Surrogate-model predictions

{"formula": "orthorhombic SrSn(001) on top of skutterudite IrAs3(110)", "xc": "ML-predicted r2SCAN+rVV10", "remark": "this method failed a lab check: work of separation", "work of separation [J/m²]": 1.47}
{"formula": "Pm-3m BaSnO3(100) on I4/mmm CaO2(001)", "xc": "ML-predicted r2SCAN+rVV10", "work of separation [J/m²]": 0.95}
{"formula": "tetragonal TiH2(101) on top of tetragonal SrAu2O4(100)", "xc": "ML-predicted r2SCAN+rVV10", "remark": "this method failed a lab check: work of separation", "work of separation [J/m²]": 4.28}
{"formula": "cubic LuS(100) on top of cubic AlP(100)", "xc": "ML-predicted r2SCAN+rVV10", "remark": "this method failed a lab check: work of separation", "work of separation [J/m²]": 1.71}
{"formula": "tetragonal Hf3Si2(110) on top of InSe(0001) [P63/mmc]", "xc": "ML-predicted r2SCAN+rVV10", "remark": "this method failed a lab check: work of separation", "work of separation [J/m²]": 2.43}
{"formula": "rhombohedral Sr2NBr(0001) on top of orthorhombic BaPdS2(010)", "xc": "ML-predicted r2SCAN+rVV10", "work of separation [J/m²]": 0.33}
{"formula": "hexagonal WC(10-10) on top of bcc Cs(100)", "xc": "ML-predicted r2SCAN+rVV10", "work of separation [J/m²]": 0.97}
{"formula": "H-phase Ti2AlN(10-10) on top of orthorhombic MoP2(021)", "xc": "ML-predicted r2SCAN+rVV10", "work of separation [J/m²]": 1.88}
{"formula": "face-centered cubic Ag(100) on top of monoclinic As2S3(010)", "xc": "ML-predicted r2SCAN+rVV10", "remark": "this method failed a lab check: work of separation", "work of separation [J/m²]": 0.66}
{"formula": "P63/mmc Zr(10-10) on Pnma MoGe2(001)", "xc": "ML-predicted r2SCAN+rVV10", "work of separation [J/m²]": 3.99}
{"formula": "monoclinic ZrTe3(001) on top of hexagonal CaIn2P2(10-10)", "xc": "ML-predicted r2SCAN+rVV10", "remark": "this method failed a lab check: work of separation", "work of separation [J/m²]": 0.52}
{"formula": "orthorhombic PdGe(101) on top of tetragonal TaAs(001)", "xc": "ML-predicted r2SCAN+rVV10", "work of separation [J/m²]": 3.68}
{"formula": "C49 HfGe2(010) on top of tetragonal Ta5Ge3(110)", "xc": "ML-predicted r2SCAN+rVV10", "work of separation [J/m²]": 3.52}
{"formula": "TiAl(101)/InTaO4(−111)", "xc": "ML-predicted r2SCAN+rVV10", "remark": "this method failed a lab check: a work of adhesion's change between two substrates", "work of separation [J/m²]": 2.18}
{"formula": "Pt(111)/WO2(100)", "xc": "ML-predicted r2SCAN+rVV10", "remark": "this method has passed no lab check, and failed one on pairs that react", "work of separation [J/m²]": 2}
{"formula": "cubic ThN(100) on top of CsCl-type ErMg(110)", "xc": "ML-predicted r2SCAN+rVV10", "work of separation [J/m²]": 2.01}
{"formula": "tetragonal Sr3Ti2O7(001) on top of normal spinel MgIn2S4(100)", "xc": "ML-predicted r2SCAN+rVV10", "work of separation [J/m²]": 0.54}
{"formula": "Rh(001) on PbO(001) (litharge structure)", "xc": "ML-predicted r2SCAN+rVV10", "remark": "this method failed a lab check: a work of adhesion's change between two substrates", "work of separation [J/m²]": 1.42}
{"formula": "tetragonal TiAl(110) on top of tetragonal CuAlSe2(110)", "xc": "ML-predicted r2SCAN+rVV10", "remark": "this method failed a lab check: work of separation", "work of separation [J/m²]": 1.47}
{"formula": "tetragonal Y2BiO2(001) on top of NaCl-type TbAs(100)", "xc": "ML-predicted r2SCAN+rVV10", "work of separation [J/m²]": 1.54}
{"formula": "TiSi2(010) [Cmcm] on top of rhombohedral B(01-12)", "xc": "ML-predicted r2SCAN+rVV10", "remark": "this method failed a lab check: work of separation", "work of separation [J/m²]": 4.19}
{"formula": "CsCl-type HoMg(100) on top of α-Co2Si(001)", "xc": "ML-predicted r2SCAN+rVV10", "work of separation [J/m²]": 3.65}
{"formula": "face-centered cubic Pt(111) on top of tetragonal CrO2(100)", "xc": "ML-predicted r2SCAN+rVV10", "work of separation [J/m²]": 1.48}
{"formula": "Pm-3n W(110) on Pnma Sr3SiO(100)", "xc": "ML-predicted r2SCAN+rVV10", "remark": "this method failed a lab check: work of separation", "work of separation [J/m²]": 2.34}